# Approximate values from a learned model

ML-r2SCAN gives a V_O^0 center in La3BiO6 in No. 148 (O-rich limit) a formation energy of 4.66 eV.
ML-r²SCAN+rVV10 gives AlInAs2 (100) [zincblende (110)] on a rhombohedral ZnCN2 (11-20) substrate (remark: this method failed a lab check) a work of separation of 0.94 J/m².